Estimated by a model fitted to DFT

1. Pnma CsPbBr3(010) on Pa-3 PtP2(100): ML-predicted r²SCAN+rVV10 ideal work of separation 0.6 J/m²
2. Pm-3m KHgF3 (110) covered by Pnma PdSi (101): ML-predicted r²SCAN+rVV10 (remark: this method failed a lab check: work of separation) ideal work of separation 1.6 J/m²
3. P6/mmm YGa2 (10-11) covered by Pm-3m SrMg (100): ML-predicted r²SCAN+rVV10 ideal work of separation 1.7 J/m²
4. R-3c AlF3 (01-12) covered by Pnma YAlO3 (100): ML-predicted r²SCAN+rVV10 ideal work of separation 1.66 J/m²
5. F-43m SiC (100) covered by P63/mmc Tb (0001): ML-predicted r²SCAN+rVV10 (remark: this method failed a lab check: work of separation) ideal work of separation 5.08 J/m²
6. Fm-3m KCl (100) covered by Pm-3n Mo3Ge (100): ML-predicted r²SCAN+rVV10 (remark: this method failed a lab check: work of separation) ideal work of separation 0.61 J/m²
7. Pm-3m NdCd(110) on Fm-3m Li2Te(111): ML-predicted r²SCAN+rVV10 (remark: this method failed a lab check: work of separation) ideal work of separation 0.78 J/m²
8. Pmmn Cu3Al (100) covered by Fm-3m Pd (111): ML-predicted r²SCAN+rVV10 ideal work of separation 4.01 J/m²